Properties predicted by machine learning for possibly hypothetical materials (not first-principles results).

Mn6GeSi in P4/mmm, (101) surface / ML-r2SCAN meta-GGA / surface formation energy: 1.80 J m⁻²